Output of a DFT surrogate for known or invented materials:

barium calcium gold germanide (BaCaAu2Ge) (I-4m2) | ML-r2SCAN | CIE L* 78.2
BaSrNaBi intermetallic (F-43m) | ML-r2SCAN+rVV10 | vibrational free energy at 50 K 11.8 meV/atom
K2Bi2As2O (I4/mmm) | ML-r2SCAN shifted to the HSE06 gap | birefringence value (Δn) at λ = 589 nm 1.20
Ta2Nb2Mo3 intermetallic (R-3m) | ML-r2SCAN | ε2^inter(2 eV) 24.4
dysprosium zirconium silicide (DyZr6Si6) (Amm2) | ML-r2SCAN | C33 258 GPa
Cr3Mg intermetallic (Immm) | ML-r2SCAN | solar-weighted absorptance of an optically thick sample 48.2 %
iron zinc arsenide (Fe4ZnAs) (C2/c) | ML-r2SCAN | D(EF) 0.541 per eV per atom
strontium magnesium fluoride (SrMgF4) (Cmc21) | ML-r2SCAN | electron DOS mass mde 0.54 m0
Cmcm BaZnOS(010) on P-4m2 InGaP2(001) [zincblende (100)] | ML-r2SCAN+rVV10 with HSE06 band edges | conduction band discontinuity ΔEc (positive if higher in BaZnOS) -0.06 eV
Cu6AsO8 (P-62m) | ML-r2SCAN | normalized volume derivative of the magnetic moment, (V/M)(dM/dV) 0.13
ordered Ca0.8Sr0.2Te (R-3m) | ML-r2SCAN+rVV10 | zero-point energy correction 22.4 meV/atom
hafnium tin oxide (Hf3SnO8) (Cmmm) | ML-r2SCAN shifted to the HSE06 gap | νd 44.9